{"formula": "Mn3RhSe6", "sg": "R3", "case": "(2-1-13) surface", "xc": "ML-r2SCAN+rVV10", "surface energy [J/m2]": 0.69}